These calculated values have been blurred a little, so none is exact.

Our approximate HSE estimate of the E$_{mig}$ for 3D diffusion for diffusion of Ga-site Sc via Ga vacancies in GaSb (gallium antimonide) (q=-3) is 1.51 eV.
In the case of the Ru grain boundary on (20-21) with interstitial hole 3 occupied by S, the per-defect segregation energy from approximate r²SCAN is about -0.7 eV.
If approximate r²SCAN is used for diffusion of Ir-site Nb via Ir vacancies in Ir, the resulting activation energy for diffusion (E$_a$) is 3.9 eV.
Applied to the junction between Al$_{0.625}$Ga$_{0.375}$N and GaN (substrate: GaN(0001)) (remark: this method failed a lab check: barrier for holes), approximate HSE06 + SOC gives the valence band offset (first layer relative to the second layer) as -0.2 eV.
Density functional theory with approximate r²SCAN puts the lowest energy found at a separation of 3.93 Å relative to the nearest-neighbor pair (charge state -2) for N on O's site next to N on O's site in alpha-quartz GeO2 (P3121) at about -0.04 eV.
